Surrogate-model predictions

Q: What does ML-estimated r2SCAN+rVV10 give for ScPt (111) on ScTaO₄ (010) (remark: this method failed a lab check: work of separation)?
A: The work of separation is 1.52 J/m².

Q: What does ML-estimated r2SCAN+rVV10 give for InTaO₄ (010) on InNbO₄ (010)?
A: The work of separation is 2.2 J/m².